amorphous As18Se59Te10S13
functional: ML-r2SCAN+rVV10
remark: a learned potential made the glass
Young modulus: 13.7 GPa

amorphous Sb46Si22Ge8Te24
functional: ML-r2SCAN+rVV10
remark: a learned potential made the glass
Young modulus: 33.6 GPa

amorphous FeWB (atomic ratio Fe:W:B = 67:9:24)
functional: ML-DFT (r2SCAN)
remark: a learned potential made the glass; the modulus is about 15% above a fully relaxed glass's
Young modulus: 192 GPa

amorphous MoTiNiCo (atomic ratio Mo:Ti:Ni:Co = 51:26:16:7)
functional: ML-DFT (r2SCAN)
remark: a learned potential made the glass; the modulus is about 15% above a fully relaxed glass's
Young modulus: 134 GPa

amorphous Te–Pb–O (30.1 at.% Te, 4.9 at.% Pb and 65 at.% O)
functional: ML-r2SCAN+rVV10
remark: a learned potential made the glass
Young modulus: 39.6 GPa

amorphous Al–Hf–Si–O–N (15.2 at.% Al, 12.1 at.% Hf, 11.7 at.% Si, 42.8 at.% O and 18.3 at.% N)
functional: ML-r2SCAN+rVV10
remark: a learned potential made the glass
Young modulus: 152 GPa

amorphous Al–Hf–O–N (35.3 at.% Al, 8.3 at.% Hf, 30.5 at.% O and 26 at.% N)
functional: ML-r2SCAN+rVV10
remark: a learned potential made the glass
Young modulus: 184 GPa

amorphous Bi58Zn42 oxide
functional: ML-r2SCAN+rVV10
remark: a learned potential made the glass
Young modulus: 50.2 GPa